Task: estimate the ML-r²SCAN result for (Sr,Zr)Ox-inserted amorphous SiO2/HfO2 at a cation dose of 10.9×10¹⁴ cm⁻² (50% Sr, 50% Zr) (remark: a learned potential made the glass; this method failed a lab check; the HfO2 is largely crystalline).
Answer: Vth shift -0.69 V

Task: estimate the ML-r²SCAN result for (Ga,Yb)Ox-inserted amorphous SiO2/HfO2 at a cation dose of 10.9×10¹⁴ cm⁻² (50% Ga, 50% Yb) (remark: a learned potential made the glass; this method failed a lab check; the HfO2 is largely crystalline).
Answer: Vth shift -0.07 V

Task: estimate the ML-r²SCAN result for an amorphous SiO2–HfO2 dielectric stack incorporating a layer of Sm–La–O with cation fractions of 75% Sm and 25% La (remark: a learned potential made the glass; this method failed a lab check; the HfO2 is largely crystalline).
Answer: Vth shift -0.54 V

Task: estimate the ML-r²SCAN result for an amorphous SiO2–HfO2 dielectric stack incorporating a layer of Nb–Sn–O with cation fractions of 75% Nb and 25% Sn (remark: a learned potential made the glass; this method failed a lab check; the HfO2 is largely crystalline).
Answer: Vth shift -0.22 V

Task: estimate the ML-r²SCAN result for an amorphous SiO2–HfO2 dielectric stack incorporating a layer of Li–Te–O with cation fractions of 50% Li and 50% Te (remark: a learned potential made the glass; this method failed a lab check; the HfO2 is largely crystalline).
Answer: Vth shift -0.94 V

Task: estimate the ML-r²SCAN result for a stack with U oxide between amorphous SiO2 and amorphous HfO2 at a coverage of 10.9×10¹⁴ cations/cm² (remark: a learned potential made the glass; this method failed a lab check; the HfO2 is largely crystalline).
Answer: Vth shift -0.26 V

Q: What does ML-r²SCAN give for amorphous SiO2/HfO2 with an oxide layer of 50% Ce and 50% Po (remark: a learned potential made the glass; this method failed a lab check; the HfO2 is largely crystalline)?
A: The Vth shift is -0.71 V.

Task: estimate the ML-r²SCAN result for an amorphous SiO2–HfO2 dielectric stack incorporating a layer of Mg–Y–O with cation fractions of 50% Mg and 50% Y (remark: a learned potential made the glass; this method failed a lab check; the HfO2 is largely crystalline).
Answer: Vth shift -0.37 V

Q: What does ML-r²SCAN give for amorphous SiO2/HfO2 with an oxide layer of 75% Cs and 25% Ce (remark: a learned potential made the glass; this method failed a lab check; the HfO2 is largely crystalline)?
A: The Vth shift is -1.64 V.

Q: What does ML-r²SCAN give for an amorphous SiO2–HfO2 dielectric stack incorporating a layer of Tm–W–O with cation fractions of 50% Tm and 50% W (remark: a learned potential made the glass; this method failed a lab check; the HfO2 is largely crystalline)?
A: The Vth shift is -0.12 V.

Q: What does ML-r²SCAN give for an amorphous SiO2–HfO2 dielectric stack incorporating a layer of Pb–Gd–O with cation fractions of 75% Pb and 25% Gd (remark: a learned potential made the glass; this method failed a lab check; the HfO2 is largely crystalline)?
A: The Vth shift is -0.80 V.

Task: estimate the ML-r²SCAN result for a stack with Zr oxide between amorphous SiO2 and amorphous HfO2 at a coverage of 10.9×10¹⁴ cations/cm² (remark: a learned potential made the glass; this method failed a lab check; the HfO2 is largely crystalline).
Answer: Vth shift -0.09 V

Q: What does ML-r²SCAN give for an amorphous SiO2–HfO2 dielectric stack incorporating a layer of Ac–Mo–O with cation fractions of 75% Ac and 25% Mo (remark: a learned potential made the glass; this method failed a lab check; the HfO2 is largely crystalline)?
A: The Vth shift is -0.53 V.

Q: What does ML-r²SCAN give for an amorphous SiO2–HfO2 dielectric stack incorporating a layer of Gd–Ti–O with cation fractions of 75% Gd and 25% Ti (remark: a learned potential made the glass; this method failed a lab check; the HfO2 is largely crystalline)?
A: The Vth shift is -0.32 V.

Task: estimate the ML-r²SCAN result for amorphous SiO2/HfO2 with an oxide layer of 50% Lu and 50% Sc (remark: a learned potential made the glass; this method failed a lab check; the HfO2 is largely crystalline).
Answer: Vth shift -0.19 V

Task: estimate the ML-r²SCAN result for an amorphous SiO2–HfO2 dielectric stack incorporating a layer of Na–Nd–O with cation fractions of 75% Na and 25% Nd (remark: a learned potential made the glass; this method failed a lab check; the HfO2 is largely crystalline).
Answer: Vth shift -1.38 V

Q: What does ML-r²SCAN give for an amorphous SiO2–HfO2 dielectric stack incorporating a layer of P–Tl–O with cation fractions of 50% P and 50% Tl (remark: a learned potential made the glass; this method failed a lab check; the HfO2 is largely crystalline)?
A: The Vth shift is -0.95 V.

Task: estimate the ML-r²SCAN result for amorphous SiO2/HfO2 with an oxide layer of 75% Ac and 25% V (remark: a learned potential made the glass; this method failed a lab check; the HfO2 is largely crystalline).
Answer: Vth shift -0.51 V

Q: What does ML-r²SCAN give for an amorphous SiO2–HfO2 dielectric stack incorporating a layer of Sr–Pm–O with cation fractions of 50% Sr and 50% Pm (remark: a learned potential made the glass; this method failed a lab check; the HfO2 is largely crystalline)?
A: The Vth shift is -0.91 V.

Task: estimate the ML-r²SCAN result for amorphous SiO2/HfO2 with an oxide layer of 50% Ga and 50% Lu (remark: a learned potential made the glass; this method failed a lab check; the HfO2 is largely crystalline).
Answer: Vth shift -0.08 V

Q: What does ML-r²SCAN give for amorphous SiO2/HfO2 with an oxide layer of 75% Yb and 25% Ga (remark: a learned potential made the glass; this method failed a lab check; the HfO2 is largely crystalline)?
A: The Vth shift is -0.18 V.

Task: estimate the ML-r²SCAN result for an amorphous SiO2–HfO2 dielectric stack incorporating a layer of Sc–Y–O with cation fractions of 50% Sc and 50% Y (remark: a learned potential made the glass; this method failed a lab check; the HfO2 is largely crystalline).
Answer: Vth shift -0.26 V

Q: What does ML-r²SCAN give for an amorphous SiO2–HfO2 dielectric stack incorporating a layer of Ce–Bi–O with cation fractions of 50% Ce and 50% Bi (remark: a learned potential made the glass; this method failed a lab check; the HfO2 is largely crystalline)?
A: The Vth shift is -0.59 V.

Task: estimate the ML-r²SCAN result for an amorphous SiO2–HfO2 dielectric stack incorporating a layer of Ga–Al–O with cation fractions of 75% Ga and 25% Al (remark: a learned potential made the glass; this method failed a lab check; the HfO2 is largely crystalline).
Answer: Vth shift 0.15 V